Machine-learning estimates, not calculations

With ML-HSE06, we obtain for Zr incorporated on the Hf sublattice complexed with P incorporated on the Hf sublattice (Zr_Hf–P_Hf) in monoclinic hafnia in P2_1/c an Eb (P_Hf¹⁻ + Zr_Hf⁰ → (P_Hf–Zr_Hf)¹⁻, positive if bound) of 0.05 eV.
Calculations on Ru interstitial migration in diamond-cubic germanium (charge state +4) with surrogate HSE06 yield a migration barrier of 1.21 eV.
With ML-estimated HSE06, we obtain for B on Si's site next to Re on Si's site in β-Si3N4 in P63/m an Eb (B_Si¹⁻ + Re_Si²⁺ → (B_Si–Re_Si)¹⁺, positive if bound) of 1.39 eV.
With estimated HSE06, we obtain for Sc incorporated on the Al sublattice complexed with La incorporated on the Al sublattice (Sc_Al–La_Al) in 2H-aluminum nitride (remark: shallow levels aren't counted) a donor level (1+/0) above Ev of 0.58 eV.
Calculations on an In vacancy defect complexed with Hf incorporated on the In sublattice (Vac_In–Hf_In) in cubic indium(III) oxide with surrogate HSE06 yield an Eb (Hf_In¹⁺ + Vac_In⁰ → (Hf_In–Vac_In)¹⁺, positive if bound) of 0.49 eV.
With ML-estimated HSE06, we obtain for Ga on Zn's site next to Ge on In's site in InGaZnO4 in P2/m (an ordered alloy) an Eb (Ga_Zn¹⁺ + Ge_In¹⁺ → (Ga_Zn–Ge_In)²⁺, positive if bound) of -0.29 eV.
With ML-HSE06, we obtain for P incorporated on the Te sublattice complexed with Ge incorporated on the Zn sublattice (P_Te–Ge_Zn) in cubic zinc telluride (ZnTe) in F-43m (remark: shallow levels aren't counted) a transition level (1+/1-) above Ev of 1.21 eV.
With ML-HSE06, we obtain for vacancy-assisted diffusion of substitutional S on O sites in zircon-type ZrSiO4 (charge state 0) a migration barrier of 4.17 eV.
With ML-estimated HSE06, we obtain for Na incorporated on the Ti sublattice complexed with Fe incorporated on the Ti sublattice (Na_Ti–Fe_Ti) in rutile (titanium dioxide) an Eb (Fe_Ti¹⁻ + Na_Ti³⁻ → (Fe_Ti–Na_Ti)⁴⁻, positive if bound) of -0.2 eV.
Calculations on an Al vacancy defect complexed with Te incorporated on the O sublattice (Vac_Al–Te_O) in theta-aluminum oxide with estimated HSE06 yield an Eb (Te_O³⁺ + Vac_Al¹⁺ → (Te_O–Vac_Al)⁴⁺, positive if bound) of 7.8 eV.
Calculations on an O interstitial defect complexed with a Ga-on-Sb antisite defect (O_i–Ga_Sb) in zincblende gallium antimonide with ML-HSE06 (remark: shallow levels aren't counted) yield an acceptor level (0/1-) above Ev of 0.3 eV.
Calculations on Al on Si's site next to interstitial C in alpha-quartz SiO2 in P3221 with ML-estimated HSE06 yield an Eb (Al_Si¹⁻ + C_i⁰ → (Al_Si–C_i)¹⁻, positive if bound) of 0.4 eV.
With ML-estimated HSE06, we obtain for a Co interstitial defect complexed with P incorporated on the C sublattice (Co_i–P_C) in 4H-silicon carbide in P6_3mc (remark: shallow levels aren't counted) a donor level (1+/0) above Ev of 2.48 eV.
Calculations on Si incorporated on the S sublattice complexed with K incorporated on the Mo sublattice (Si_S–K_Mo) in 2H-molybdenum disulphide with surrogate HSE06 yield an Eb (neutral defects, positive if bound) of 1.68 eV.
Calculations on Sr interstitial migration in fluorite-type calcium fluoride (charge state +2) with ML-predicted HSE06 yield a migration barrier of 2.36 eV.
Calculations on Ga incorporated on the Si sublattice complexed with Ag incorporated on the Si sublattice (Ga_Si–Ag_Si) in sinoite (disilicon dinitride oxide) with surrogate HSE06 (remark: shallow levels aren't counted) yield a double acceptor level (1-/2-) below Ec of 4.7 eV.
With estimated HSE06, we obtain for a Zr vacancy defect complexed with Al incorporated on the Zr sublattice (Vac_Zr–Al_Zr) in monoclinic ordered Hf0.5Zr0.5O2 in Pc (alloy in an ordered configuration) an Eb (neutral defects, positive if bound) of 1.13 eV.
Calculations on Sr migration by the vacancy mechanism in GaAs in F-43m (zinc-blende, on Ga's site, paired with a vacancy of Ga, charge -4) with estimated HSE06 yield a migration barrier of 2.38 eV.
Calculations on Nb incorporated on the B sublattice complexed with C incorporated on the N sublattice (Nb_B–C_N) in cubic boron nitride with ML-estimated HSE06 (remark: shallow levels aren't counted) yield a donor level (1+/0) above Ev of 3.92 eV.
Calculations on a Cu interstitial defect complexed with Na incorporated on the Sn sublattice (Cu_i–Na_Sn) in rutile tin dioxide in P4_2/mnm with ML-estimated HSE06 yield an Eb (Fermi energy at the valence band edge, positive if bound) of 1.3 eV.
Calculations on Sc incorporated on the Al sublattice complexed with Ge incorporated on the Al sublattice (Sc_Al–Ge_Al) in B3 aluminum arsenide with estimated HSE06 yield an Eb (Fermi energy at the conduction band edge, positive if bound) of 0.03 eV.
Calculations on Si interstitial migration in rhombohedral lithium tantalate (charge state 0) with estimated r2SCAN yield a migration barrier of 0.93 eV.
Calculations on Ta incorporated on the Ga sublattice complexed with Si incorporated on the Ga sublattice (Ta_Ga–Si_Ga) in wurtzite gallium nitride in P6_3mc with surrogate HSE06 yield an Eb (Fermi energy at mid-gap, positive if bound) of -0.84 eV.
Calculations on P on Si's site next to interstitial Li in diamond cubic Si in Fd-3m with ML-HSE06 (remark: shallow levels aren't counted) yield a transition level (2+/0) above Ev of 0.87 eV.